## Y$_{2}$Ho$_{12}$Sc$_{8}$In$_{15}$Pd$_{3}$ in P4/mmm
ML-r2SCAN results
permittivity at 633 nm (ε1): -1.8

## MgTi4N2 in Cmcm
ML-r2SCAN results
permittivity at 633 nm (ε1): 1.8

## LaPd2ZnCu in I-4m2
ML-r2SCAN results
permittivity at 633 nm (ε1): -4.0

## Cu$_{2}$SnS$_{4}$ in Imma
ML-r2SCAN results
permittivity at 633 nm (ε1): 3.9